ML-r2SCAN predicts that Sc5PtZn4 (space group P4/mmm) has a formation energy from the elements of -0.59 eV per atom.

ML-r2SCAN predicts that a Ga$_2$Na$_2$SiS$_6$(3 3 1) slab (space group Fdd2) (from the bulk band edges) has an ionization energy of 6.44 eV.

ML-r2SCAN gives RuGeTe (space group Pbca) an ε$_{elec}$ from r2SCAN of 21.0.

ML-r2SCAN gives Mg$_4$FeH$_4$OsF$_4$ (space group Cmcm) a static ε$_r$ of 11.8.

ML-r²SCAN+rVV10 predicts that Ti$_2$PdBi intermetallic (space group R$\bar{3}$m) has a bulk modulus of 106 GPa.

ML-r²SCAN+rVV10 predicts that Im-3m V(110) on F-43m BN(100) (remark: this method failed a lab check) has a work of separation W$_{sep}$ of 5.31 J m-2.

ML-r2SCAN gives the (1 0 0) facet of Ta$_2$MoZr intermetallic (space group Fm$\bar{3}$m) a workfunction of 3.55 eV.

an ML model of the study of adsorption in HSE06+D4 (starting from r²SCAN's structures) gives the (1 0 0) facet of Mn$_2$Co$_3$Al intermetallic (space group P$\bar{1}$) an energy change on nitrogen adsorption using the HSE06 hybrid functional with Grimme's D4 dispersion of -1.38 eV.

ML-r2SCAN predicts that the neutral V$_{O}$ defect in copper scandium aluminum oxide Cu$_2$ScAlO$_4$ (space group P3) (O-rich conditions) has a formation energy of 4.96 eV.

ML-r2SCAN gives Pd2CuAu (space group R-3m) a formation energy from the elements of -0.09 eV per atom.

ML-r2SCAN gives a dilute Zr solute in Mn (space group I-43m) an impurity solution energy relative to its pure element of -0.18 eV.

ML-r2SCAN predicts that Si$_{0.5}$H$_{0.5}$ glass (mass density 2.145 g cm⁻³) (remark: a learned potential made the glass) has a static k value of 11.9.

ML-r2SCAN predicts that the lutetium niobium gallium oxide Lu$_9$Nb$_5$Ga$_2$O$_{29}$ (space group Aem2) has a bulk modulus of 172 GPa.

ML-r2SCAN gives the (1 0 $\bar{1}$) facet of sodium tungsten oxide NaWO$_2$ (space group C2/m) an ionization energy of 2.44 eV.

ML-r2SCAN predicts that Zr5NbGa4C9 (space group I4/mmm) has an α$_V$/3 at 300 K of 7.3 ppm/°C.

ML-r²SCAN+U predicts that the magnesium nickel oxide Mg$_4$NiO$_5$ (space group P2/m) (remark: without LO-TO splitting) has a highest Γ-point phonon frequency of 599 cm^-1.